Q: What does ML-HSE06 give for Sn2HfO6 in P4_2/mnm, tetragonal?
A: The estimated bandgap is 3.94 eV.

Q: What does ML-HSE06 give for Ni(H2PO4)2·2H2O in P21/c?
A: The estimated bandgap is 6.34 eV.

Task: estimate the ML-HSE06 result for CrVMo2O6 in R3, rhombohedral.
Answer: estimated bandgap 2.29 eV

Task: estimate the ML-r²SCAN+rVV10 result for monolayer SnSe2 on PdBi2.
Answer: unrelaxed interfacial cleavage energy 0.54 J/m2

Task: estimate the ML-r²SCAN with HSE06's shift result for amorphous Mo94Lu6 oxynitride with 54% N (remark: a learned potential made the glass; this method failed a lab check).
Answer: estimated Eg (Tauc) 2.83 eV

Q: What does ML-r2SCAN give for amorphous HfSiO4 with an Al3Pt metal gate (remark: a learned potential made the glass)?
A: The work of separation with slabs frozen at the interface geometry is 1.32 J/m2.

Q: What does ML-r²SCAN+rVV10 with HSE06 band edges give for WTe2(001) [Pmn2_1] on top of Si3N4(0001) [P6_3/m] (remark: this method failed a lab check)?
A: The ΦBn is 4.86 eV.

Task: estimate the ML-r²SCAN with HSE06 band edges result for the YNi3/AlN(10-10) metal-semiconductor junction (remark: this method failed a lab check).
Answer: ΦBn 2.83 eV